Output of a DFT surrogate (not simulated directly).

formula, symmetry, system, method, surface energy [J/m²]
LiMgAgHgP2, C2/c, (100) surface, ML-r²SCAN, 0.47
(10-14) rhombohedral Ba3Hg5Ir2S7 surface, R-3m, -, ML-r2SCAN+rVV10, 0.53